According to ML-r²SCAN+rVV10, non-crystalline Hf–Al–Si–Ta–O (10.5 at.% Hf, 9.8 at.% Al, 6.8 at.% Si, 6.8 at.% Ta and 66.2 at.% O) (remark: a learned potential made the glass) has a volumetric mass density of 6.06 g/cm3. At the ML-r²SCAN+rVV10 level, non-crystalline Te–Ge–O (24.3 at.% Te, 9 at.% Ge and 66.7 at.% O) (remark: a learned potential made the glass) shows a volumetric mass density of 5.27 g/cm3.